Properties predicted by machine learning for possibly hypothetical materials (not calculations)

At the ML-DFT (r2SCAN) level, the interface between Er5Ga3 and GaAs(001) shows a specific interface energy γ_i of -1.28 J m⁻². According to ML-r²SCAN with HSE06 band edges, the interface between NiB and 4H-SiC(0001) (remark: this method failed a lab check) has an electron barrier height of 1.73 eV. According to ML-r²SCAN+rVV10, W(110) deposited on C49-structured TiSi2(010) (remark: this method failed a lab check) has a separation work of 4.47 J m⁻². According to ML-DFT (r2SCAN), a SbZr/a-SiO2 gate stack (remark: a learned potential made the glass; this method failed a lab check) has an effective metal work function of 4.21 eV.